Within ML-HSE06 + SOC, CdS/In$_{0.875}$Ga$_{0.125}$P on a (001) InP substrate (remark: this method failed a lab check) is found to have a hole barrier from the first layer into the second of -0.92 eV. Within ML-HSE06 + SOC, Cd$_{0.375}$Mg$_{0.625}$Te/Hg$_{0.125}$Mg$_{0.875}$Te on a (001) CdTe substrate (remark: this method failed a lab check) is found to have a hole barrier from the first layer into the second of 0.09 eV.